# Surrogate-model predictions for possibly hypothetical materials (not simulated directly)

1. Ta(CN₂)N (space group Pmn2₁, #31): ML-r2SCAN with spin–orbit coupling conduction spin splitting 26 meV
2. V₂As₃O₁₀ (space group P2₁/m, #11): ML-r2SCAN+U gap slope with pressure -19 meV/GPa
3. Zn₃WFe₈ (space group R3m, #160): ML-r²SCAN spin polarisation at Fermi level -23 %
4. Y3CaO (space group Pm-3m): ML-r²SCAN interband ε2 (3 eV) 6.3
5. Sc₄AuAlN₂ (space group Pnma, #62): ML-r²SCAN cohesive energy with spin-orbit coupling 5.5 eV/atom
6. γ-silver sulfide iodide: ML-r²SCAN largest longitudinal e 0.4 C/m²
7. Y4MgRh2Cu (space group P4/mmm): ML-r²SCAN interband ε2 (0.5 eV) 69
8. La₆CuAg₅ (space group Immm, #71): ML-r²SCAN plasmonic quality −ε1/ε2 at 633 nm 0.2
9. Y2Al3Ga3Ir2Rh2 (space group Cmmm): ML-r²SCAN states at Fermi level with spin-orbit coupling 0.40 per eV per atom
10. Se₆₈Si₂₄Ge₈ glass: ML-r2SCAN+rVV10 (remark: a learned potential made the glass) mean bond length 2.32 Å
11. C13H15BrF4N2 (space group Cc): ML-r2SCAN+rVV10 gap slope with pressure -33 meV/GPa
12. CaIrInSn (space group C2/m, #12): ML-r²SCAN interband ε2 (1.5 eV) 18